# ML estimates for possibly hypothetical materials

Crystal  Space group  Case  Functional  Remark  Result
BiMnF5  C2/c  -  ML-r2SCAN+U  -  electron effective mass 1.11 electron masses
Mg6SnO8  Fm-3m  -  ML-r2SCAN, quasi-harmonic to first order  -  mean linear thermal expansion at 300 K by r2SCAN 10.9 10⁻⁶/K
Ca2HfZrN4  P2/m  -  ML-DFT-r2SCAN  without LO-TO splitting  highest zone-center phonon 643 cm⁻¹
CsTlTe  C2/m  Te(i) diffusion, path: the easiest  ML-HSE06 on a learned potential's paths  -  migration barrier 0.44 eV